Machine-learning estimates, not calculations

We ran surrogate HSE06 on Pt on Si's site next to Sb on Si's site in zinc-blende SiGe (F-43m) (an ordered alloy) (remark: shallow levels aren't counted) and found that its transition level above valence band (0/-1) is 0.82 eV. We ran surrogate HSE06 on a Mg_Ga substitution beside chlorine at an arsenic site in zinc-blende GaAs (remark: shallow levels aren't counted) and found that its ε(+1/-1) referenced to the valence band edge is 1.23 eV. When Br on N's site next to interstitial Li in wurtzite GaN (P63mc) is calculated with estimated HSE06, the binding energy for Br_N(0) + Li_i(+1) → Br_N–Li_i(+1) is 0.23 eV. When the 0 state of substitutional W on the Y sublattice diffusing with a Y vacancy in Y2O3 (Ia-3) (bixbyite) is calculated with ML-estimated r2SCAN, the rate-limiting migration barrier is 3.09 eV.